an ML model of a learned potential gives amorphous Si–Ta–O–N (27.8 at.% Si, 6.5 at.% Ta, 53.2 at.% O and 12.5 at.% N) a density ρ of 3.4 g cm⁻³.